Estimates from a network trained on simulations for materials that may not exist (not calculations):

Compound	Space group	Functional	Remark	Result
cubic AgMgP(1 1 1) surface	F-43m	ML-r2SCAN	-	IP 3.88 eV
tetragonal GeMgNa2Te4	I-42m	ML-r²SCAN+rVV10	without LO-TO splitting	highest Γ-point phonon frequency 260 cm⁻¹
Fm-3m ZrO2(110) on F-43m AlP(110), fit 2	-	ML-r²SCAN+rVV10	this method failed a lab check	work of separation 1.55 J/m²
P63/mmc Mg(0001) on I-42d AgGaS2(101), fit 2	-	ML-r²SCAN+rVV10	this method failed a lab check	work of separation 1.15 J/m²
monoclinic IrO6Sr2Ti	P21/c	ML-r2SCAN	-	plasma frequency ωp 1.92 eV
Sn(100)/baddeleyite-type ZrO2(001)	-	ML-r²SCAN+rVV10 with HSE06 band edges	-	electron barrier height 1.15 eV
rhombohedral AlCdSbTe	R3m	ML-r2SCAN	-	static dielectric constant ε0 11.4
bilayer ZnC4H2O4(H2O)2	-	ML-r²SCAN+rVV10	this method failed a lab check	work of separation 0.621 J/m²